Estimates for ideal, clean interfaces

monoclinic LaTaO4(001) covered by tetragonal MgF2(100) by estimated r2SCAN+rVV10 => interface separation energy 1.04 J/m2
Ru(0001) on OsB2(110) (ruthenium diboride structure) by estimated r2SCAN+rVV10 (remark: this method has passed no lab check, and failed one on pairs that react) => work of interfacial separation per unit area 4.7 J/m2
monoclinic In6S7(001) covered by fcc Cu(111) by estimated r2SCAN+rVV10 (remark: this method failed a lab check: work of separation) => interface separation energy 1.36 J/m2
film of RuAl(110) on ZnTiO3(10−14) by estimated r2SCAN+rVV10 (remark: this method failed a lab check: a work of adhesion's change between two substrates) => work of interfacial separation per unit area 1.69 J/m2
rhombohedral double perovskite Ba2BiSbO6(11-20) covered by cubic Xe(110) by estimated r2SCAN+rVV10 => interface separation energy 0.19 J/m2
cubic Rb2S(110) covered by rutile-type IrO2(100) by estimated r2SCAN+rVV10 (remark: this method failed a lab check: work of separation) => interface separation energy 1.26 J/m2
face-centered cubic Pd(110) covered by fcc Cu(110) by estimated r2SCAN+rVV10 => interface separation energy 3.6 J/m2
rhombohedral AlF3(10-14) covered by sillenite-type Bi12SiO20(110) by estimated r2SCAN+rVV10 => interface separation energy 0.9 J/m2
orthorhombic Ru2Si(001) covered by cubic LaPd3(100) by estimated r2SCAN+rVV10 => interface separation energy 3.37 J/m2
rhombohedral LaAlO3(11-20) covered by rhombohedral CaCN2(01-12) by estimated r2SCAN+rVV10 => interface separation energy 1.06 J/m2
Tl(0001) on YB-ended YB2(11−21) (aluminium diboride structure) by estimated r2SCAN+rVV10 (remark: this method has passed no lab check, and failed one on pairs that react) => work of interfacial separation per unit area 1.15 J/m2
C49 ZrSi2(001) covered by β-DyH2(110) by estimated r2SCAN+rVV10 => interface separation energy 1.83 J/m2
anosovite-type Ta3N5(001) covered by orthorhombic Sr2Si(001) by estimated r2SCAN+rVV10 => interface separation energy 1.93 J/m2
α-SeO2(100) covered by cubic SrHg(111) by estimated r2SCAN+rVV10 (remark: this method failed a lab check: work of separation) => interface separation energy 2.17 J/m2
film of AgMg(110) on OsB2(210) by estimated r2SCAN+rVV10 (remark: this method has passed no lab check, and failed one on pairs that react) => work of interfacial separation per unit area 2.44 J/m2
trigonal Ge2Sb2Te5(0001) covered by hexagonal TaS2(0001) by estimated r2SCAN+rVV10 (remark: this method failed a lab check: work of separation) => interface separation energy 0.35 J/m2